Machine-learning estimates, not calculations

4H-SiC, chlorine–titanium complex (ClC–TiSi) / estimated HSE06 (remark: shallow levels aren't counted) / (-/0) defect level above the top of the valence band: 2.73 eV